Within ML-DFT (r2SCAN), Zr and Sb on each other's sites in Zr2SbN2 (P63/mmc) (charge: 0) is found to have an energy to exchange two nearby atoms of 5.15 eV.

S and Ti on each other's sites in TiS (Pnma) (charge: 0) was studied in ML-DFT (r2SCAN), where its energy to exchange two nearby atoms equals 7.44 eV.

C and Zr on each other's sites in CZrO4 (Cmmm) (charge: 0) was studied in ML-DFT (r2SCAN), where its energy to exchange two nearby atoms equals 4.54 eV.

Within ML-r²SCAN+rVV10, As and Al on each other's sites in Al4As3P (Pmm2) (charge: 0) is found to have an energy to exchange two nearby atoms of 3.18 eV.

Au and Cu on each other's sites in CaTa8Cu6Au3 (R-3m) (charge: 0) was studied in ML-DFT (r2SCAN), where its energy to exchange two nearby atoms equals -0.06 eV.

Within ML-DFT (r2SCAN), a pair of Sr_Y and Y_Sr antisite defects in Sr$_6$YRh(ScO$_3$)$_6$ (R-3, rhombohedral) (charge: 0) is found to have an energy to exchange two nearby atoms of 1.07 eV.

Cu and Ni on each other's sites in GaFe5CuNi6 (P-6m2) (charge: 0) was studied in ML-DFT (r2SCAN), where its energy to exchange two nearby atoms equals -0.15 eV.

Within ML-DFT (r2SCAN), a pair of Th_N and N_Th antisite defects in Sc$_2$(ThN$_2$)$_3$ (R-3c, rhombohedral) (charge: 0) is found to have an energy to exchange two nearby atoms of 9.31 eV.